Surrogate-model predictions

Formula & Space group & System & Functional & Result \\
\hline
wurtzite GaN & P63mc & P on the Ga site beside Br on the N site & estimated HSE06 & binding energy (attraction positive) for Br_N(0) + P_Ga(0) → Br_N–P_Ga(0) 1.23 eV \\
α-Al2O3 & - & Ge_Al-Al_i complex & ML-predicted HSE06 & binding energy of the complex formed via Ge_Al(-1) + Al_i(+3) → Ge_Al–Al_i(+2) 3.32 eV \\
HfO2 & Pca21 & extra, interstitial hafnium atom beside an extra, interstitial chromium atom & estimated HSE06 & binding energy (positive if they attract) (Fermi level at the conduction band's bottom) 0.12 eV \\
3C-SiC & - & nearest-neighbor pair of Ga at a Si site and B substituting for C & estimated HSE06 & pair binding energy (B_C(0) + Ga_Si(-1) → B_C–Ga_Si(-1)) 0.43 eV \\